# ML estimates

crystal	space group	system	method	result
Ca3Al2N4	Iba2	temperature: 300	ML-r²SCAN+rVV10	mean lattice thermal conductivity with one isotope of each element at 300 K by the Boltzmann equation in r2SCAN 6 W/(m K)
Sr5Ba2B4S13	C2/c	-	ML-r²SCAN	mean lattice thermal conductivity with one isotope of each element at 300 K by the Boltzmann equation in r2SCAN 0.8 W/(m K)
C-type thulium disilicate	-	for T = 300 K	ML-r²SCAN	isotopically pure lattice thermal conductivity 9 W/(m K)
AgPS4	C2/c	at 300 K	ML-r²SCAN+rVV10	isotopically pure lattice thermal conductivity 1.6 W/(m K)
CaLa3InSi2O11	C2/c	at 300 K	ML-r²SCAN	isotopically pure lattice thermal conductivity 2.0 W/(m K)
Pt2ZnZr2Ba3O12	C2/c	temperature: 300	ML-r²SCAN	mean lattice thermal conductivity with one isotope of each element at 300 K by the Boltzmann equation in r2SCAN 2.8 W/(m K)
MnLi2SiSe4	Pmn2_1	for T = 300 K	ML-r²SCAN+rVV10	isotopically pure lattice thermal conductivity 5 W/(m K)
LaGeInO5	P1	-	ML-r²SCAN	mean lattice thermal conductivity with one isotope of each element at 300 K by the Boltzmann equation in r2SCAN 3.1 W/(m K)
MoScInO6	P4_2nm	for T = 300 K	ML-r²SCAN	isotopically pure lattice thermal conductivity 6 W/(m K)
H4Sc3InSi8O24	P2	-	ML-r²SCAN	mean lattice thermal conductivity with one isotope of each element at 300 K by the Boltzmann equation in r2SCAN 5 W/(m K)
Cs4Y3AsPb2Se12	Pmm2	-	ML-r²SCAN+rVV10	mean lattice thermal conductivity with one isotope of each element at 300 K by the Boltzmann equation in r2SCAN 0.6 W/(m K)
Ag8Sn4Hg4Te12Se3S	Cm	at 300 K	ML-r²SCAN+rVV10	isotopically pure lattice thermal conductivity 0.31 W/(m K)
Zn2GeSiAs4	I-4	for T = 300 K	ML-r²SCAN+rVV10	isotopically pure lattice thermal conductivity 21 W/(m K)
Al2SbP	I-42d	-	ML-r²SCAN	mean lattice thermal conductivity with one isotope of each element at 300 K by the Boltzmann equation in r2SCAN 34 W/(m K)
PbRbClO6	P6_322	for T = 300 K	ML-r²SCAN	isotopically pure lattice thermal conductivity 1.6 W/(m K)
BiCrGeO6	P42nm	at 300 K	ML-r²SCAN+U	isotopically pure lattice thermal conductivity 17 W/(m K)
AsTe2	P2_1/c	for T = 300 K	ML-r²SCAN+rVV10	isotopically pure lattice thermal conductivity 0.9 W/(m K)
aluminum tantalate	Pbcm	-	ML-r²SCAN	mean lattice thermal conductivity with one isotope of each element at 300 K by the Boltzmann equation in r2SCAN 12 W/(m K)
AlTaFe2	I4/mmm	for T = 300 K	ML-r²SCAN	isotopically pure lattice thermal conductivity 42 W/(m K)
Cd3ZnS8	P2/m	temperature: 300	ML-r²SCAN+rVV10	mean lattice thermal conductivity with one isotope of each element at 300 K by the Boltzmann equation in r2SCAN 1.9 W/(m K)
MgSc2Se4	Fd-3m	for T = 300 K	ML-r²SCAN+rVV10	isotopically pure lattice thermal conductivity 7 W/(m K)
Na3GaS3	P21/c	-	ML-r²SCAN	mean lattice thermal conductivity with one isotope of each element at 300 K by the Boltzmann equation in r2SCAN 0.7 W/(m K)
Sc15Bi16LaO48	R3	-	ML-r²SCAN	mean lattice thermal conductivity with one isotope of each element at 300 K by the Boltzmann equation in r2SCAN 1.7 W/(m K)
Mn3Ni2Cd3O8	P-1	for T = 300 K	ML-r²SCAN+U	isotopically pure lattice thermal conductivity 5 W/(m K)
Rh2SrO4	Fd-3m	for T = 300 K	ML-r²SCAN	isotopically pure lattice thermal conductivity 12 W/(m K)
Zn2Al2Se5	C2	-	ML-r²SCAN+rVV10	mean lattice thermal conductivity with one isotope of each element at 300 K by the Boltzmann equation in r2SCAN 8 W/(m K)
Sn4Ga2RbKSb4	Cc	temperature: 300	ML-r²SCAN+rVV10	mean lattice thermal conductivity with one isotope of each element at 300 K by the Boltzmann equation in r2SCAN 0.7 W/(m K)
SnCsS3	P-1	-	ML-r²SCAN	mean lattice thermal conductivity with one isotope of each element at 300 K by the Boltzmann equation in r2SCAN 0.9 W/(m K)
AlSr2BaSb3	Cmcm	for T = 300 K	ML-r²SCAN	isotopically pure lattice thermal conductivity 1.4 W/(m K)
Sr5NaGeSe5	Pm	-	ML-r²SCAN	mean lattice thermal conductivity with one isotope of each element at 300 K by the Boltzmann equation in r2SCAN 2.6 W/(m K)
OsPt15Se16	Fmm2	for T = 300 K	ML-r²SCAN+rVV10	isotopically pure lattice thermal conductivity 12 W/(m K)
Ca2ScO3F	I4mm	at 300 K	ML-r²SCAN	isotopically pure lattice thermal conductivity 4 W/(m K)